Within ML-r2SCAN, crystalline Re3PtN4/amorphous Al2O3, with 4.5 O/nm² at the interface (remark: a learned potential made the glass; this method failed a lab check) is found to have a WF_eff of 5.48 eV.
Within ML-r2SCAN+rVV10, melt-quenched amorphous Sc0.91Sn0.09O1.54 (remark: a learned potential made the glass) is found to have a density ρ of 4.15 g/cm^3.
CuMg30BSe32 (C2) was studied in ML-HSEsol, where its ΔH_f equals -1.31 eV per atom.
Within ML-r2SCAN, Nd3Si3Ag2Au (P-1) is found to have a Drude plasma frequency of 2.00 eV.
Pd2Ga on α-Ga2O3(11-20) was studied in ML-r2SCAN with HSE06 band edges (remark: this method failed a lab check), where its Φ_Bn equals 0.96 eV.
Within ML-r2SCAN, MgSc3N4 (R-3m) is found to have a shear modulus μ of 122 GPa.
Within ML-r2SCAN with HSE06 band edges, S on P's site in Al2Cu2As4PH (P212121) (remark: further charges may be stable) is found to have a (0/−) level relative to the valence band maximum of 1.10 eV.
monolayer α-In2Se3 (tetrahedral In down) on VSe2 was studied in ML-r2SCAN+rVV10, where its W_ad (unrelaxed) equals 0.24 J/m2.
Nb4N5 on a GaSb(110) substrate was studied in ML-r2SCAN with HSE06 band edges (remark: this method failed a lab check), where its Φ_Bn equals 0.47 eV.
Within ML-r2SCAN, Ca3Cu2In7 (10-14) (R-3m) is found to have a specific surface energy of 0.70 J/m2.
Within ML-r2SCAN, Ca3LaAu2 (P21/m) is found to have a ΔH_f of -0.62 eV per atom.
Within ML-r2SCAN+rVV10, melt-quenched amorphous zirconium boron titanium oxynitride (B/(Zr+B+Ti) = 0.4, Ti/(Zr+B+Ti) = 0.16, N/(N+O) = 0.5) (remark: a learned potential made the glass) is found to have an E-modulus of 130 GPa.
Within ML-r2SCAN, the Li–B exchange defect in LiB6 (Pm-3m) (charge: 0) is found to have a ΔE for site exchange of a nearby atom pair of 2.72 eV.
LaTe on an O-terminated diamond(111) substrate was studied in ML-r2SCAN with HSE06 band edges (remark: this method failed a lab check), where its Φ_Bn equals 3.86 eV.
Within ML-r2SCAN, BeIn/amorphous HfO2, with 7 O/nm² at the interface (remark: a learned potential made the glass; this method failed a lab check) is found to have a WF_eff of 3.97 eV.
Within ML-r2SCAN, Sc2AgSb (Amm2) is found to have a bulk modulus of 81 GPa.
Within ML-HSE06, the (010) surface of Sc(TeO3)(OH) (P21/m) (from the bulk band edges) is found to have a valence band maximum below the vacuum level of 7.06 eV.
Ca2FeAlO5 (Ima2) was studied in ML-HSE06, on the structure from r2SCAN+U, where its ion-clamped dielectric constant equals 3.69.
CrFeCo2PO8 (C2/c) was studied in ML-r2SCAN+U, where its ΔH_f equals -1.89 eV per atom.
Fm-3m LiF(100) on P63/mmc Pt2B(10-10) was studied in ML-r2SCAN+rVV10 (remark: this method failed a lab check), where its work of interfacial separation equals 0.57 J/m2.
Within ML-r2SCAN, a neutral N vacancy in Be3SnN (Cmcm) (N-rich) is found to have a ΔE_f of 4.04 eV.
Within ML-r2SCAN+rVV10, Cu(001) on LiYF4(112) (scheelite structure) (remark: this method failed a lab check) is found to have a work of separation (WoS) of 0.48 J/m2.
Within ML-r2SCAN+rVV10, MnZnSe2 (11-20) (R3m) (from the bulk band edges) is found to have a valence band maximum below the vacuum level of 5.84 eV.
amorphous Ti48P21Ta13Zr18 was studied in ML-r2SCAN (remark: a learned potential made the glass), where its formation energy E_f equals -0.50 eV per atom.
Within ML-r2SCAN, ZrRh6Ga5 (Cmmm) is found to have a Drude plasma frequency of 3.88 eV.
Eu2In2Te7Se2 (Cmmm) was studied in ML-r2SCAN+rVV10, where its ΔH_f equals -0.83 eV per atom.
Within ML-r2SCAN, Sb3Ir3O11 (Pn-3) (remark: without LO-TO splitting) is found to have a maximum zone-center phonon frequency (no LO-TO splitting) of 738 cm⁻¹.
Within ML-r2SCAN+rVV10, BaNa2GeTe4 (I222) is found to have a shear modulus μ of 10.4 GPa.
Within ML-r2SCAN, YSi8O (10-14) (R-3m) (from the bulk band edges) is found to have a valence band maximum below the vacuum level of 4.75 eV.
CdZnSe2 (I-42d) (absolute temperature 300 K) was studied in ML-r2SCAN+rVV10, where its κ_lat without phonon-isotope scattering equals 5.8 W/mK.
a solid solution of barium in titanium at a temperature of 750 K was studied in ML-r2SCAN, where its free energy of solute segregation to grain boundaries equals -0.59 eV.
HfTi10NbZnIn6 (I-4m2) was studied in ML-r2SCAN, where its ΔH_f equals -0.19 eV per atom.